crystal & symmetry & theory & CBM effective mass [mₑ] \\
\hline
Bi$_2$SiS$_5$ & P2$_1$2$_1$2$_1$ & ML-r2SCAN+rVV10 & 0.66 \\